Crystal, Symmetry, Case, Theory, Remark, Result
MgBe4Sn, C2/m, -, ML-r²SCAN, -, formation energy 0.2 eV per atom
Sm3MnN (111) surface, Pm-3m, -, ML-r2SCAN+rVV10, -, work function 3.5 eV
Rb6Cl5F, C2/m, -, ML-r2SCAN+rVV10, -, formation energy -2.4 eV per atom
SrGa2SiP4, I-4, temperature: 300, ML-r2SCAN+rVV10, -, mean lattice thermal conductivity with one isotope of each element at 300 K by the Boltzmann equation in r2SCAN 2.7 W/(m K)
YMn3NbB5, P3m1, -, ML-r²SCAN, -, estimated band gap 0.0 eV
amorphous Si14Ta11.4Sc7.2O67.4, -, -, ML-r²SCAN, a learned potential made the glass, formation energy -3.1 eV/atom
Y6GaAl5, Cmmm, -, ML-r²SCAN, -, estimated band gap 0.0 eV
Ca2IrAuN, P4/mmm, -, ML-optB86b-vdW, -, formation energy -0.7 eV per atom
Ru3La on top of amorphous SiO2, -, -, ML-r²SCAN, a learned potential made the glass; this method failed a lab check, effective work function 3.2 eV
Fm-3m Pt(110) on Cc Cu2GeSe3(010), -, -, ML-r2SCAN+rVV10, this method failed a lab check, work of separation 2.5 J/m²
NiPtO2, R-3m, "O vacancy hopping, path: the easiest", ML-r2SCAN+U on a learned potential's paths, -, migration barrier 3.4 eV
BaGe2, Pnma, -, ML-r²SCAN, -, static dielectric constant 19
Sc4O4N (0001) surface, R-3m, -, ML-r²SCAN, -, work function 4.0 eV
Zr3Al2, P4/mbm, -, ML-r²SCAN, -, shear modulus 68 GPa
Sr2GaGeN, P21/m, Gd on Sr's site, ML-r2SCAN with HSE06 band edges, further charges may be stable; 4f levels left out, transition level above valence band (+1/0) 0.5 eV
single-layer WSSe (Se side down)/Co(0001), -, -, ML-r2SCAN+rVV10 with HSE06 band edges, this method failed a lab check, electron barrier 0.9 eV